Ba4CaCdAs2P2 [Pmn21] by ML-r2SCAN meta-GGA => effective mass of holes 0.69 m₀
amorphous Zr0.9Ca0.1O1.9 on GaN by ML-r2SCAN with hybrid band edges (remark: a learned potential made the glass; this method failed a lab check) => conduction band discontinuity ΔEc (positive if higher in the insulator) 1.44 eV
Cu3HfO2(TaO4)2 [P21/m] by ML-r2SCAN and HSE06 => static dielectric constant 25.0
AuSn contact to InAlP2(001) by ML-r2SCAN with HSE06 band edges (remark: this method failed a lab check) => Schottky barrier Φn 1.24 eV